Estimated by a model fitted to DFT

At the estimated r2SCAN+rVV10 level, Li(110) with a FeB(110) overlayer shows an interfacial work of separation of 1.96 J/m2.

According to estimated r2SCAN+rVV10, CuGaSe₂(101) with a CrO₂(110) overlayer (remark: this method failed a lab check: work of separation) has an interfacial work of separation of 1.13 J/m2.

At the estimated r2SCAN+rVV10 level, 4H SiC(101̄0) with a KAs(001) overlayer shows an interfacial work of separation of 0.84 J/m2.

According to estimated r2SCAN+rVV10, ZrB₁₂(111) with a Na(111) overlayer has an interfacial work of separation of 1.96 J/m2.